Predictions of a model fitted to DFT for known or invented materials

Crystal & Functional & Density [g/cm3] \\
\hline
glassy As0.07Sb0.1Se0.83 & an ML model of a learned potential & 4.43 \\
amorphous Al46Si28Mg26 oxide & an ML model of a learned potential & 2.69 \\
amorphous Ge21Sb9Si70 & an ML model of a learned potential & 4.18 \\
glassy Si0.77Ti0.23O2 & an ML model of a learned potential & 2.41 \\
glassy GeTiOxNy (Ge:Ti = 75:25, O:N = 61:39) & an ML model of a learned potential & 4.04 \\
glassy SiAlOxNy (Si:Al = 68:32, O:N = 78:22) & an ML model of a learned potential & 2.59 \\
amorphous Ge21Ga9As14Se38Te18 & an ML model of a learned potential & 4.70 \\
glassy Ge0.31As0.11S0.58 & an ML model of a learned potential & 3.01 \\